Estimates, from a fitted model

Each compound, then its ML-estimated band gap [electron volts]
K0.4Na1.6AgP: 1.3
TlRbS: 1.9
Bi4Te4.75Se0.25 [P-3m1, #164]: 0.20
Ba2Ga0.05In0.95SbSe5: 1.9
Ta2Rb3AsO11: 4.1
SrZnTeO [P63mc]: 2.7
Rb2SnBr1.68F4.32: 3.9
AgGaGeSe3.95S0.05: 2.0
CuNb2PO10: 2.4
Na4Zr3Se15: 1.7
AgIn3Rb2Se6: 1.7
Ga6O10Ca: 4.9
Rb0.09Cs2.91Bi2: 0.33
Ba2As1.52Bi0.48Se5: 1.3
CdNaPSe3 [C2/c, #15]: 2.3
WCs2TeO6: 3.8
GaTa4O0.08Se7.92: 0.07
Na2TiK2S4: 2.9
BaTlSbSe3: 1.5
CuYbBaS3: 2.0
Er2SrTe4: 1.5
Pr0.1La0.9VO3: 1.1
ErNi0.96Bi0.04Sb0.96: 0.14
Ca0.94Sr0.06FeSeO: 1.8
KAs2I3O13: 3.9
CdRh1.99Mn0.01O4 [Fd-3m, #227]: 1.8
Sb1.22Bi0.6375Rb0.1125S3.04: 1.4
Cd2WSe3.96S0.04: 1.5
HgAgSbS3: 1.8
Ga5Sm3Se2.4O9.6: 2.7
Sb2Se0.71Te2.29: 0.33
Cs4I2O: 2.7